Approximate values from a learned model for possibly hypothetical materials (not first-principles results).

monolayer MoSi2N4 on Ir(110) by ML-r2SCAN+rVV10 => unrelaxed work of separation 0.8 J/m²
monolayer HfS2 on Ti(11-20) by ML-r2SCAN+rVV10 => unrelaxed work of separation 3.7 J/m²
monolayer GaS on MoSi2(110) by ML-r2SCAN+rVV10 => unrelaxed work of separation 0.6 J/m²
ML palladium diselenide contacted by cadmium(10-10) by ML-r2SCAN+rVV10 => unrelaxed work of separation 0.5 J/m²
ML α-In2Se3 (octahedral indium down) contacted by niobium diselenide by ML-r2SCAN+rVV10 => unrelaxed work of separation 0.2 J/m²
ML molybdenum ditelluride contacted by titanium(11-20) by ML-r2SCAN+rVV10 => unrelaxed work of separation 2.4 J/m²
monolayer ZrNCl on Ti(0001) by ML-r2SCAN+rVV10 => unrelaxed work of separation 1.6 J/m²
ML titanium trisulfide contacted by bismuth(0001) by ML-r2SCAN+rVV10 => unrelaxed work of separation 0.4 J/m²
ML tungsten disulfide contacted by cadmium(10-10) by ML-r2SCAN+rVV10 => unrelaxed work of separation 0.4 J/m²
ML gallium telluride contacted by hafnium ditelluride by ML-r2SCAN+rVV10 => unrelaxed work of separation 0.2 J/m²
monolayer BiOI on Zr(10-10) by ML-r2SCAN+rVV10 => unrelaxed work of separation 1.2 J/m²
ML titanium trisulfide contacted by niobium carbide (100) by ML-r2SCAN+rVV10 => unrelaxed work of separation 0.8 J/m²
ML molybdenum disulfide contacted by indium(101) by ML-r2SCAN+rVV10 => unrelaxed work of separation 0.5 J/m²
monolayer SnS on ZrSiSe by ML-r2SCAN+rVV10 => unrelaxed work of separation 0.3 J/m²
ML molybdenum ditelluride contacted by rhodium(100) by ML-r2SCAN+rVV10 => unrelaxed work of separation 1.8 J/m²
ML palladium disulfide contacted by silver(110) by ML-r2SCAN+rVV10 => unrelaxed work of separation 0.8 J/m²